Neural-network predictions for known or invented materials.

ML-r2SCAN+rVV10 run on Fm-3m Co2MnSi(110) on C2/c ZrMo2O8(001) (remark: this method failed a lab check) finished: work of separation = 1.34 J/m²
ML-r2SCAN+rVV10 run on Pm-3m ZrRh3(100) on P63/mmc Li3P(10-11), fit 3 (remark: this method failed a lab check) finished: work of separation = 2.32 J/m²
ML-r2SCAN+rVV10 run on cubic Cu3NbS4 (100)/cubic BP (100) (remark: this method failed a lab check) finished: work of separation = 1.03 J/m²
ML-r2SCAN+rVV10 run on Cmcm CaPtO3(011) on P6322 BaAl2O4(0001) (remark: this method failed a lab check) finished: work of separation = 2.14 J/m²
ML-r2SCAN+rVV10 run on cubic Li (110)/cubic CoAl (100), fit 3 (remark: this method failed a lab check) finished: work of separation = 2.90 J/m²
ML-r2SCAN+rVV10 run on hexagonal MgB2 (10-11)/hexagonal ZrB2 (0001) (remark: this method failed a lab check) finished: work of separation = 4.43 J/m²
ML-r2SCAN+rVV10 run on P63/mmc Ti(0001) on Fdd2 Sr3P4(010) (remark: this method failed a lab check) finished: work of separation = 2.55 J/m²
ML-r2SCAN+rVV10 run on Pnnm PtGe2(110) on Pm-3m TmIn3(111) (remark: this method failed a lab check) finished: work of separation = 1.63 J/m²
ML-r2SCAN+rVV10 run on rhombohedral CaCN2 (01-12)/tetragonal CuAlTe2 (001) (remark: this method failed a lab check) finished: work of separation = 0.21 J/m²
ML-r2SCAN+rVV10 run on Amm2 BaTiO3(010) on P21/c Ba3As14(001) (remark: this method failed a lab check) finished: work of separation = 0.55 J/m²
ML-r2SCAN+rVV10 run on cubic Co2MnSi (111)/hexagonal Ti3SiC2 (0001) (remark: this method failed a lab check) finished: work of separation = 4.84 J/m²
ML-r2SCAN+rVV10 run on R-3m HgIn(01-12) on Pa-3 PtP2(100) (remark: this method failed a lab check) finished: work of separation = 1.59 J/m²